Surrogate-model predictions

β-Ta2N(0001) on MAX-phase V2GaC(0001); ML-estimated r2SCAN+rVV10; ideal work of separation 6.64 J m⁻²
hexagonal Nb5N6(0001) on trigonal BaMg2As2(0001); ML-estimated r2SCAN+rVV10 (remark: this method failed a lab check: work of separation); ideal work of separation 2.22 J m⁻²
body-centered cubic K(110) on rhombohedral RbErO2(10-14); ML-estimated r2SCAN+rVV10 (remark: this method failed a lab check: work of separation); ideal work of separation 0.34 J m⁻²
β-Ta2N(0001) on CaF2-type NiSi2(111); ML-estimated r2SCAN+rVV10; ideal work of separation 4.14 J m⁻²